Machine-learning estimates, not calculations

Compound  Theory  Remark  Work of separation per unit area [J/m^2]
W5Si3(100) (I4/mcm) on Cs2P3(001) (Fmmm)  surrogate r2SCAN+rVV10  this method failed a lab check: work of separation  0.81
TaSi2(10-10) (P6_422) on V3Si(100) (Pm-3n)  surrogate r2SCAN+rVV10  -  4.9